Q: What does an ML model of the study of adsorption in HSE06+D4 (starting from r2SCAN's structures) give for a (111̄)-oriented surface of Mg₄Ta₆Nb₆InGeC₉ [Cm]?
A: The E_ads(C) from HSE06+D4 is 1.5 eV.